At the ML-r2SCAN on a learned potential's paths level, C vacancy migration in C2 Cd1 Ti3 (R3m) (path: the easiest) shows a migration barrier of 3.20 eV.
According to ML-HSE06 on a learned potential's paths, Sr vacancy migration in O9 Si3 Sr1 Zr1 (P-6c2) (ion charge: 2, path: the easiest) has a migration barrier of 1.87 eV.
At the ML-r2SCAN on a learned potential's paths level, Cd hopping between interstitial positions in Cd1 Sn1 Zr1 (F-43m) (path: the easiest) shows a migration barrier of 0.33 eV.
According to ML-r2SCAN on a learned potential's paths, Sc vacancy migration in Ag2 Sc3 (P4/mmm) (path: the easiest) has a migration barrier of 0.58 eV.